Estimated by a model fitted to DFT

GaN in P63mc, vacancy-mediated Zr_Ga (V_Ga partner) with charge -2, wurtzite by surrogate r2SCAN -> migration enthalpy 2.38 eV
CdTe, Co_int, q = +1, zinc-blende by ML-estimated HSE06 -> energy barrier for diffusion (excluding formation) 0.44 eV
TiSi2 in Fddd, Mo(Si) diffusing via V(Si), C54 by ML-predicted r2SCAN -> rate-limiting migration barrier 1.67 eV
Si in Fd-3m, Si-site Lu with an adjacent Si vacancy carrying total charge -2, diamond-cubic by estimated HSE06 -> hopping barrier for long-range diffusion 2.54 eV
Si3N4 in P63/m, sulfur migration by the interstitial mechanism, β-phase, charge +2 by surrogate r2SCAN -> activation energy for migration 0.59 eV
rutile TiO2, Zr atom at an interstitial site in the +2 charge state by estimated HSE06 -> migration enthalpy 1.74 eV
ZrO2 in P21/c, Fe migration by the vacancy mechanism, monoclinic, on Zr's site, paired with a vacancy of Zr, charge -3 by ML-predicted r2SCAN -> migration energy 2.71 eV
4H-SiC, Ca on interstitial sites carrying total charge +2 by surrogate r2SCAN -> migration enthalpy 2.45 eV
SnO in P4/nmm, migration of interstitial Si, tetragonal, charge +4 by ML-predicted HSE06 -> migration enthalpy 1.45 eV
ZnTe in F-43m, Re_Zn–V_Zn complex in the -3 charge state, zinc-blende by estimated r2SCAN -> migration barrier 1.66 eV
AlN in P63mc, interstitial Mn, q = +1, wurtzite by estimated r2SCAN -> migration barrier 2.61 eV
Cu2O, +3 state of the Co interstitial, cuprite by estimated r2SCAN -> long-range migration barrier 0.91 eV
CaF2 in Fm-3m, Sc in interstitial configuration carrying total charge +3, fluorite-type by surrogate HSE06 -> migration barrier 2.5 eV
zinc-blende GaSb, P_Ga–V_Ga pair, q = 0 by estimated HSE06 -> long-range migration barrier 1.97 eV
Y2O3 in Ia-3, I migration by the interstitial mechanism, bixbyite, charge +1 by surrogate r2SCAN -> kinetic barrier to long-range diffusion 1.26 eV
YF3 in Pnma, interstitially diffusing Sn with charge 0, orthorhombic by estimated HSE06 -> activation energy for migration 0.66 eV
HfSiO4, Se_O with a neighbouring V_O [0], zircon-type by estimated HSE06 -> rate-limiting migration barrier 4.38 eV
InGaZnO4, interstitial I with charge +1, ordered crystalline by ML-estimated r2SCAN -> migration energy 0.7 eV
zinc-blende InP, -3 state of Al_In with a neighbouring V_In by estimated HSE06 -> migration energy 2.25 eV
ZnSe in F-43m, Co atom at an interstitial site [+2], zinc-blende by ML-predicted r2SCAN -> long-range migration barrier 0.4 eV
In2O3 in Ia-3, vacancy-assisted Ta on In sites (with V_In) with charge -2, bixbyite by ML-estimated r2SCAN -> migration barrier 2.93 eV
C in Fd-3m, As migration by the vacancy mechanism, diamond-cubic, on C's site, paired with a vacancy of C, charge -2 by ML-estimated r2SCAN -> kinetic barrier to long-range diffusion 7.4 eV
GaAs in F-43m, C migration by the interstitial mechanism, zinc-blende, charge -1 by surrogate HSE06 -> hopping barrier for long-range diffusion 0.89 eV
ZrSiO4 in I41/amd, Fe_i in the +2 charge state, zircon-type by surrogate r2SCAN -> migration barrier 0.48 eV